Within ML-r²SCAN, NbV<sub>2</sub>SbO<sub>10</sub> (space group R3) is found to have a bulk modulus of 45.9 GPa.
Within ML-r²SCAN, Nb<sub>5</sub>SiBi<sub>2</sub> (space group I4/mcm) (remark: without LO-TO splitting) is found to have a top optical phonon of 365 cm-1.
Sc<sub>6</sub>NbC<sub>8</sub> (space group I4<sub>1</sub>/amd) was studied in ML-GGA-PBEsol, where its shear modulus equals 116 GPa.
Within ML-r²SCAN, NbC (space group Fm-3m) is found to have a phonon-limited resistivity at 300 K of 21.9 μΩ cm.